# Values estimated by a neural network for known or invented materials (not first-principles results)

Compound; Space group; System; Method; Remark; Result
Al4Er3Ho9O24; C2; -; ML-r²SCAN shifted to the HSE06 gap; -; direct absorption at 589 nm 0 per μm
ThSi2S6; P42/m; -; ML-r²SCAN+rVV10 shifted to the HSE06 gap; -; birefringence at 589 nm 0.09
Au3Pd2Ag21Al6; Pmn21; -; ML-r2SCAN; -; resistivity times mean free path along worst axis 19 ×10⁻¹⁶ Ω m²
Cu28Nb4La7P17; P42/mnm; -; ML-r2SCAN; -; reflectance (550 nm) 48 %
Zr6CoSb2; P-62m; -; ML-r2SCAN; -; highest phonon frequency 242 cm-1
zirconium tetrachloride (ZrCl4); P4/nnc; temp. 300 K; ML-r²SCAN+rVV10; -; median free path (heat carriers) 7 nm
amorphous Mg27Te59S14; -; -; ML-r²SCAN+rVV10; a learned potential made the glass; mean coordination 3
YbLiP; Pnma; -; ML-r2SCAN; -; interband ε2 (5 eV) 8.2